Estimates, from a fitted model

Columns: ML-estimated transverse sound velocity v_T [km/s]; ML-estimated melting temperature T_m [K]; ML-estimated Debye temperature [kelvin]; ML-estimated incompressibility [GPa]
Rh3Y | 2.52 1868 300 164
Gd0.7Dy0.3O0.96 | 2.83 2645 360 141
TiCoSb0.9S0.1 [No. 216] | 3.23 1727 420 140
NdTa2 [Fd-3m] | 1.56 1903 160 101
La2ZnPbS5 | 2.36 1529 250 62
Sr2DyTeO6 | 3.34 2302 450 140
BaS4W | 1.59 1301 170 28.6
NaSn2As1.8P0.2 | 1.96 895 210 39.8
As6CdCs4SiSn2 | 1.56 980 150 21.1
Hf6N5 | 3.26 3050 440 248
CuBa3Sb2O9 | 2.68 1788 350 109
Ni4Sn2.04Sb9.96 [No. 204] | 2.32 935 240 82
H12Al0.05Au0.95C4N | 1.49 340 230 10.3
Co9Eu2Ge4C6 | 3.11 1338 380 149
K8Zn16.3Cu1.7Sb28 | 1.93 826 210 37.4
Cd2MgAs2 [No. 164] | 2.03 1185 230 56
GaMg2Si [No. 194] | 3.70 1014 450 55
Zn4NaP3 | 2.61 1237 310 53
Ca0.92Ni4Sb10.05Si1.95 | 2.51 1093 270 84
Pr2Mo0.8S3.2O15 [No. 2] | 2.54 1021 350 46.5
Na3Ag4Te3As3Se5 | 1.36 718 160 24.9
BiCoSeO | 1.97 1168 210 73
LuNi0.97Co0.03Sb | 2.57 1756 320 107
Os0.9Co0.1 | 3.48 2905 460 386
H0.9Cl0.1 | 1.50 66.3 170 2.41
HfSnO2 | 2.42 1773 300 122
BaCaMnSb2 | 2.13 1443 210 35.7
Fe1.3Sb0.7O4 | 4.20 1659 610 214
Ca0.4Ba0.6Co1.29Ni0.58As2 | 2.48 1382 280 67
AuSc3Rb9Br21 | 1.33 829 130 13.5
SrFe2As1.2P0.8 | 2.77 1577 310 71
Ca8Ga3S2N7 | 3.74 1657 440 83